{"compound": "Sr3Y3AlInGa3", "space_group": "Pmm2", "method": "ML-r2SCAN meta-GGA", "compression modulus [GPa]": 41.8}
{"compound": "La2Pr3Eu10Co2Rh3", "space_group": "I-43m", "method": "ML-r2SCAN meta-GGA", "compression modulus [GPa]": 31.6}